Surrogate-model predictions

Pm-3m TiRe(100) on P213 OsSi(110)
functional: ML-estimated r²SCAN+rVV10
remark: this method failed a lab check: work of separation
work of separation W_sep: 5.4 J/m^2

tetragonal Nb5Te4(110) deposited on monoclinic Pt3Si(11-1)
functional: ML-estimated r²SCAN+rVV10
work of separation W_sep: 1.66 J/m^2